Rough figures, taken from calculations and perturbed at random

m-ZrO₂, gallium–magnesium complex (Ga_Zr–Mg_Zr) by approximate HSE06 (remark: the host may rearrange around Ga_Zr–Mg_Zr(-1)) -> transition level (3-/1-) above Ev 1.46 eV
monoclinic HfO2 in P21/c, F on O's site next to N on O's site by approximate HSE06 -> acceptor level (1-/0) above Ev 5.77 eV
alpha-Al₂O₃ in R-3c, hydrogen–hydrogen complex (Hᵢ–Hᵢ) by approximate HSE06 -> E_bind (energy released on pairing) for (Hᵢ-Hᵢ) (q = -2) formed from Hᵢ (q = -1) + Hᵢ (q = -1) 0.09 eV
wurtzite GaN in P63mc, Li on Ga's site next to Sc on Ga's site by approximate HSE06 -> E_bind (energy released on pairing) for (Li_Ga-Sc_Ga) (q = -2) formed from Li_Ga (q = -2) + Sc_Ga (q = 0) -0.41 eV
ordered Hf₀.₅Zr₀.₅O₂ in Pc, lanthanum–titanium complex (La_Hf–Ti_Hf), ordered alloy structure by approximate HSE06 -> double acceptor level (2-/1-) above Ev 4.46 eV
C in Fd-3m, interstitial manganese diffusion, diamond-cubic, singly positive by approximate r2SCAN -> ΔEm for 3D migration 2.36 eV
4H-SiC, phosphorus–scandium complex (P_C–Sc_Si) by approximate HSE06 -> E_bind (energy released on pairing) for (P_C-Sc_Si) (q = 0) formed from P_C (q = +1) + Sc_Si (q = -1) 0.91 eV
zinc-blende GaP in F-43m, N on P's site next to interstitial H by approximate HSE06 -> E_bind (energy released on pairing) for neutral defects 1.62 eV
GaAs, gallium–zinc complex (Ga_As–Zn_Ga) by approximate HSE06 -> E_bind (energy released on pairing) for (Ga_As-Zn_Ga) (q = 0) formed from Ga_As (q = +1) + Zn_Ga (q = -1) 0.21 eV